Estimates, from a fitted model

Each compound, then its ML-estimated v_L [km s⁻¹]
Pr2Mn3As4S12: 4.2
Ga0.2Fe2.78O4 [No. 227]: 7.2
ZrMoCo: 5.3
Rb2KCl3: 3.3
CdSb2Sn: 3.5
CuP: 5.4
ZrTi2SbBi: 4.4
Ba6Zn3Sn2O5: 3.9